InGa7(BF4)8 in I-42m, at 300 K by ML-DFT (r2SCAN) → κL (isotopically pure) 0.4 W/m·K
TaVFeAgO7 in P63/mmc, at 300 K by ML-DFT (r2SCAN) → κL (isotopically pure) 2.0 W/m·K
RhNa₃H₆ in Pnma, orthorhombic by ML-DFT (r2SCAN) → lattice contribution to the thermal conductivity at 300 K (directional average, single isotope per element, r2SCAN + BTE) 2.5 W/m·K
Pb₂TeCl₂ in P3̄m1, trigonal by ML-r2SCAN+rVV10 → lattice contribution to the thermal conductivity at 300 K (directional average, single isotope per element, r2SCAN + BTE) 0.9 W/m·K